Machine-learning estimates for real and hypothetical materials:

[ML-r²SCAN] Ti5SnB4N (Pmmm): cohesive energy = 6.16 eV/atom
[ML-r²SCAN] triclinic Rb₂KMg₃H₉ (P1̄): cohesive energy = 2.17 eV/atom
[ML-r²SCAN] orthorhombic Ca₅Ni₆In₁₁ (Cmmm): cohesive energy = 3.34 eV/atom
[ML-r2SCAN+rVV10] monoclinic Ba₁₅Y₁₁Te₂₂AsS₃ (C2/m): cohesive energy = 4.77 eV/atom
[ML-r²SCAN] MgHfZrCu (P4mm): cohesive energy = 4.49 eV/atom
[ML-r²SCAN] TaRu2Te6 (C2/m): cohesive energy = 4.12 eV/atom
[ML-r²SCAN] orthorhombic Zr₅MgB₄N (Pmmm): cohesive energy = 6.36 eV/atom
[ML-r²SCAN] orthorhombic NaCa₂₂Sc₁₄Sb₂₉ (Pmmn): cohesive energy = 3.83 eV/atom
[ML-r²SCAN] orthorhombic La₃Ga₃Si₂ (Cmcm): cohesive energy = 4.48 eV/atom
[ML-r²SCAN] hexagonal BaSr₂Ga₂Al₃ (P6₃/mmc): cohesive energy = 3.17 eV/atom
[ML-r²SCAN] orthorhombic La₅Si₂Sb₂ (Cmce): cohesive energy = 4.91 eV/atom
[ML-r²SCAN] triclinic NaSr₂Si₃O₈(OH) (P1̄): cohesive energy = 5.84 eV/atom